These calculated values have been blurred a little, so none is exact.

Within the approximate r2SCAN+rVV10 with HSE06 band edges approximation, the p-type Schottky barrier height for a hexagonal Ho(10-10)/rhombohedral ZnSnF6(01-12) stack (remark: this method failed a lab check: a barrier's change between two metals on one substrate; 4f levels left out) takes the value 5.68 eV.
Note on monolayer PbI2 stacked on monolayer WSi2N4: barrier height for electrons going from WSi2N4 to PbI2 with approximate r2SCAN+rVV10 with HSE06 band edges is -1.31 eV.
If you need the p-type Schottky barrier height for the interface between HfSi and Si(100), with P segregated at the interface (remark: this method failed its lab check), approximate r2SCAN with HSE06 band edges gives about 0.64 eV.
The value we adopt for the approximate r2SCAN+rVV10 with HSE06 band edges barrier height for holes going from Mo0.5W0.5Te2 to WSeTe of monolayer WSeTe stacked on monolayer W0.5Mo0.5Te2 (remark: this method failed a lab check: barrier for holes) is about -0.46 eV.
For the metastable (+5/+4) charge transition level below the CBM for oxygen-site nitrogen adjacent to hafnium-site yttrium in ordered Hf0.5Zr0.5O2 (Pc, ordered arrangement of the alloy atoms) (remark: the host may rearrange around N_O–Y_Hf(+4); N_O–Y_Hf(+4) may not be converged), the approximate DFT-HSE06 value is 5.19 eV.
At the approximate r2SCAN+rVV10 with HSE06 band edges level, the barrier height for electrons going from ZrSSe to ZrS2 for ZrS2 on ZrSSe is -0.32 eV.
Q: What is the approximate DFT-r2SCAN activation barrier for migration along the (1 0 0) plane (upper bound) for interstitial iron diffusion in Al2 O3 (C2/m, θ-phase, 3+ charge state, unpaired electrons: 5)? A: 1.6 eV.
For Mg on Si's site next to interstitial Cu in alpha-quartz SiO2 (P3221) (remark: Mg_Si–Cu_i can rearrange into a lower defect; the host may rearrange around Mg_Si(0)), approximate PBE0 gives the E_b (Mg_Si[0] + Cu_i[+2] ⇌ (Mg_Si–Cu_i)[+2], energy released on pairing) as about 2.58 eV.
